amorphous Si64La29Y7 oxynitride with 33% N by an ML model of a learned potential → dens. 4.2 g/cm^3
non-crystalline 44.6Ta<sub>2</sub>O<sub>5</sub>–20.7Al<sub>2</sub>O<sub>3</sub>–34.7TeO<sub>2</sub> (mol%) by an ML model of a learned potential → dens. 5.5 g/cm^3
non-crystalline Si<sub>0.47</sub>Ta<sub>0.33</sub>Sr<sub>0.2</sub>O<sub>1.087</sub>N<sub>0.585</sub> by an ML model of a learned potential → dens. 5.0 g/cm^3
non-crystalline Ge<sub>10</sub>Sb<sub>23</sub>Se<sub>67</sub> by an ML model of a learned potential → dens. 4.7 g/cm^3
amorphous Sb22Si11Te38Se29 by an ML model of a learned potential → dens. 4.9 g/cm^3
non-crystalline Ge<sub>32</sub>Ga<sub>8</sub>As<sub>5</sub>Se<sub>24</sub>Te<sub>31</sub> by an ML model of a learned potential → dens. 5.0 g/cm^3
non-crystalline 62SrO–18.5GeO<sub>2</sub>–8.7Sc<sub>2</sub>O<sub>3</sub>–10.9TiO<sub>2</sub> (mol%) by an ML model of a learned potential → dens. 4.2 g/cm^3
amorphous Si22Te78 by an ML model of a learned potential → dens. 4.7 g/cm^3